Estimates from a network trained on simulations for known or invented materials (not calculations)

At the ML-r2SCAN with hybrid band edges level, a-Hf<sub>0.6</sub>Ga<sub>0.4</sub>O<sub>1.1</sub>N<sub>0.47</sub>/single-layer MoS<sub>2</sub> (remark: a learned potential made the glass; this method failed a lab check) shows an electron barrier of 1.6 eV.
At the ML-r2SCAN with hybrid band edges level, a-Al<sub>2</sub>O<sub>3</sub>/Si<sub>3</sub>Ge (remark: a learned potential made the glass; this method failed a lab check) shows an electron barrier of 1.9 eV.
At the ML-r2SCAN with hybrid band edges level, a-Ta<sub>0.7</sub>Sm<sub>0.3</sub>O<sub>2.2</sub>/GaN (remark: a learned potential made the glass; this method failed a lab check; 4f levels left out) shows an electron barrier of 1.5 eV.
According to ML-r2SCAN with hybrid band edges, a-BO<sub>0.91</sub>N<sub>0.39</sub>/Ge (remark: a learned potential made the glass; this method failed a lab check) has an electron barrier of 4.5 eV.